# A fitted model's guesses

Calculations on KScGe (space group P-4m2) with ML-DFT (r2SCAN) yield an estimated band gap of 0.98 eV. Calculations on Pt3Ni on amorphous SiO2 with ML-DFT (r2SCAN) (remark: a learned potential made the glass; this method failed a lab check) yield an effective workfunction Φ$_{eff}$ of 5.01 eV. With ML-DFT (r2SCAN), we obtain for Sr2YAsO6 (space group R-3) (remark: without LO-TO splitting) a top zone-centre optical mode of 775 1/cm. Calculations on Hf$_8$Si$_2$GeC$_5$N$_{20}$ (space group P$\bar{3}$m1, trigonal) with ML-r²SCANh yield a heat of formation of -1.06 eV atom⁻¹. Calculations on Sc on the Zn site in spinel Sc$_2$ZnS$_4$ with ML-r²SCAN with HSE06 band edges (remark: further charges may be stable) yield a (+/0) defect level above the top of the valence band of 1.58 eV. With ML-RPBE, we obtain for ScYS$_3$ (101) (space group Pnma, orthorhombic) an OH adsorption energy using the revised PBE functional of Hammer, Hansen and Nørskov of 0.05 eV. Calculations on MnCoLaGe$_2$ (space group I$\bar{4}$m2, tetragonal) with ML-DFT (r2SCAN) yield a plasma frequency ω$_p$ of 1.71 eV. Calculations on Pr substituting for Tl in FeTl$_3$Cl$_5$ (space group I422, tetragonal) with ML-r²SCAN+rVV10 with HSE06 band edges (remark: further charges may be stable; 4f levels left out) yield a (0/−) defect level above the top of the valence band of 2.92 eV. Calculations on CuCd$_2$O$_2$F$_2$ (space group I4/mmm, tetragonal) with ML-PBEsol+U yield a low-frequency dielectric constant of 13.0. Calculations on mullite-type Mn$_2$BiO$_5$ with ML-r²SCAN+U (remark: without LO-TO splitting) yield a top zone-centre optical mode of 687 1/cm. With ML-r²SCAN+rVV10, we obtain for a MnAl (101)/trigonal Si$_3$N$_4$ (10$\bar{1}$0) stack (remark: this method failed a lab check) a work of separation per unit area of 2.38 J m⁻². Calculations on Bi$_4$Sb$_2$O$_{11}$ (space group P$\bar{1}$, triclinic) with ML-hybrid DFT (HSE06) yield a heat of formation of -1.26 eV atom⁻¹.